formula & space group & system & method & result \\
\hline
monolayer α-In2Se3 (octahedral In down) on Au(100) & - & - & ML-r2SCAN+rVV10 & W$_{ad}$ (unrelaxed) 0.85 J/m^2 \\
La1 Na1 O12 P4 & P2$_{1}$/c & P–Na antisite pair, charge: 0 & ML-DFT-r2SCAN & formation energy of a pair of neighbouring anti-site defects 5.53 eV \\
Sc3AsTe3 & I4132 & - & ML-DFT-HSE06 & predicted band-gap energy 0.00 eV \\
orthorhombic AlGaN$_{2}$ (110) [wurtzite (10-10)]/cubic Ge (111) & - & - & ML-r2SCAN+rVV10 with HSE06 band edges & ΔE$_{v}$ (AlGaN$_{2}$ relative to Ge) -2.66 eV \\